These calculated values have been blurred a little, so none is exact

approximate HSE06 predicts that a vacant carbon site beside substitutional nitrogen on the carbon sublattice in 4H-SiC (P63mc) has a position of the +1/0 level above the VBM of 1.31 eV. approximate HSE06 gives the Na_Sn-Y_Sn complex in romarchite (SnO) a binding energy (Fermi level at the valence band's top) of 0.16 eV. approximate r2SCAN gives the Br interstitial in charge state -1 in ZnO (wurtzite) a migration enthalpy (in all three dimensions) of 0.37 eV. approximate HSE06 gives one Mg atom in place of a host Zn atom as a nearest neighbour of the Si-on-Ga substitution in crystalline InGaZnO4, with Ga and Zn ordered in rows a fixed-charge binding energy (q = +1) of -0.03 eV. approximate HSE06 gives a single O vacancy immediately neighbouring P at a site normally held by Ge in alpha-quartz GeO2 (P3121) (remark: P_Ge–v_O(0) is lower with its parts further apart) a thermodynamic +1/0 level above the valence band of 4.44 eV. approximate r2SCAN gives migration of interstitial Ru in ZnSe (F-43m) (zinc-blende, charge 0, unpaired electrons: 2) an activation energy for migration (in all three dimensions) of 0.73 eV. approximate HSE06 gives the nearest-neighbour pair of substitutional Cl on the O site and one H atom in an interstitial position in α-Al2O3 (remark: a lower state of Cl_O–H_i(+3) may be missing) a defect-pair binding energy for Cl_O(+1) + H_i(+1) + h⁺ → Cl_O–H_i(+3) of 0.44 eV. approximate HSE06 predicts that an extra H atom between lattice sites immediately neighbouring substitutional Mn on the Ga site in wurtzite GaN has a transition level above valence band (+1/0) of 0.81 eV. approximate HSE06 predicts that the C_Si-P_Si complex in β-Si3N4 (P63/m) has a ε(+1/0) measured down from the conduction band edge of 2.75 eV. approximate HSE06 predicts that the Cl_O-Cl_O pair in cuprite Cu2O (remark: the host may rearrange around Cl_O(-1)) has a fixed-charge binding energy for Cl_O(-1) + Cl_O(0) → Cl_O–Cl_O(-1) of 1.8 eV. approximate HSE06 predicts that Hf substituting for Ga paired with Li on the Ga site in beta-Ga2O3 has a binding energy of the pair in charge state 0 of 0.79 eV. approximate HSE06 predicts that a single B atom replacing Si and N on the O sublattice side by side in Si2N2O (Cmc21) has a complex binding energy for total charge +2 of 2.12 eV.